Every entry in this file is a machine-learned estimate of what the listed functional would return, not a calculated or measured result. Some random noise has been added.

The ML-predicted HSE06 binding energy (positive if they attract) (between neutral defects) for N on O's site next to interstitial W in rutile TiO2 (P42/mnm) is 3.4 eV.
The ML-predicted HSE06 prediction for the pair binding strength (energy by which the neutral pair lies below its separate neutral constituents) of molybdenum disulfide monolayer containing gold on the Mo sublattice and one zirconium atom adsorbed on the sheet as nearest neighbours is about 5.3 eV.
At the ML-predicted HSE06 level, the binding energy of the complex (neutral pair from neutral constituents, positive means attraction) for a defect pair of vanadium at an interstitial site and Nb at an interstitial site in cubic boron arsenide is 1.3 eV.
Applied to Na_Si-Mo_i in zircon-type HfSiO4, ML-predicted HSE06 gives the binding energy (positive if they attract) (between neutral defects) as about 9.5 eV.
Estimated complex binding energy (isolated defects minus complex) for neutral pair from neutral constituents for an As(O)-Au(i) pair in anatase (TiO2) (ML-predicted HSE06): 1.47 eV.
For the complex binding energy (neutral pair from neutral constituents, positive means attraction) of P_{O}–P_{Sr} in antiferrodistortive strontium titanium oxide, ML-predicted HSE06 yields about 3.0 eV.
For the pairing energy for neutral pair from neutral constituents (energy cost of separating the pair) for Na<sub>Ga</sub>-P<sub>O</sub> in beta-Ga<sub>2</sub>O<sub>3</sub>, the ML-predicted HSE06 value is 2.24 eV.
ML-predicted HSE06 predicts the binding energy of the complex (positive means attraction) for neutral defects for an interstitial F atom paired with a Re-for-Ga substitution in monoclinic indium gallium zinc oxide (InGaZnO₄) (P2/m, #10, long-range-ordered alloy) to be 2.34 eV.
The association energy (positive = bound) for neutral pair from neutral constituents obtained with ML-predicted HSE06 for a N_O-Pt_i pair in rutile SnO2 (P42/mnm) is 3.0 eV.
The entry for a defect pair of a nitrogen-for-oxygen substitution and scandium in an interstitial position in tetragonal SnO records the ML-predicted HSE06 pairing energy (neutral pair from neutral constituents, positive means attraction) as 1.06 eV.
For a system consisting of the Au-Hf pair (Au_Be–Hf_Be) in wurtzite BeO (P63mc), the ML-predicted HSE06 binding energy (positive if they attract) (between neutral defects) is 6.5 eV.
This section concerns the In–vacancy complex (In$_{Be}$–Vac$_{O}$) in bromellite (BeO), whose pair binding energy for neutral defects (positive if bound) in ML-predicted HSE06 is 2.1 eV.
Here the binding energy Eb for neutral pair from neutral constituents (> 0 is attractive) for a vacancy of O next to Co on La's site in hexagonal La2O3 (P-3m1) is given by ML-predicted HSE06 as about 1.5 eV.
For the association energy (positive means attraction) for neutral pair from neutral constituents for a zinc interstitial defect complexed with bismuth on the oxygen site in alpha-quartz silicon dioxide, the ML-predicted HSE06 value is 3.45 eV.
This section concerns a nearest-neighbor P_In–Si_As pair in CuAu-type In0.5Ga0.5As (ordered alloy phase), whose binding energy for neutral pair from neutral constituents (positive = bound) in ML-predicted HSE06 is 1.49 eV.
If ML-predicted HSE06 is used for a complex of substitutional lithium on the tin site and a missing oxygen atom in α-OSn (P4/nmm), the resulting Eb (neutral pair from neutral constituents, positive means attraction) is about 1.69 eV.
ML-predicted HSE06 puts the binding energy of the complex (neutral pair from neutral constituents, positive if bound) for indium substituting for copper next to an oxygen vacancy in cuprite red copper oxide at about 1.1 eV.
